formula; symmetry; case; method; result
Ba₃Mg₃Cu₄Bi₄; #119; -; ML-r²SCAN; states at Fermi level with spin-orbit coupling 0.179 per eV per atom
ZrRh₉In₂; #166; neutral rhodium vacancy, Rh-rich conditions; ML-r²SCAN; change of net moment 0.00 μB
HfFeC; P-62m; -; ML-r²SCAN; reflectance (dip in reflectance) 43.4 %
Hf5Cu6Ni45Au4; I4/mmm; -; ML-r²SCAN; interband ε2 (1.5 eV) 32.9
Th₅Ge₄As; #87; -; ML-r2SCAN+rVV10; mean interband ε2 from 800 to 2500 nm 13.1
Mn2Ni5Ge; Pbam; -; ML-r²SCAN; rms Fermi velocity 4.19 ×10⁵ m/s
SrAl₂ZrO₆; #15; -; ML-r²SCAN; r2SCAN gap without the coupling 5.00 eV
Hf2Mn3Ir; R-3m; -; ML-r²SCAN; interband ε2 (5 eV) 9.4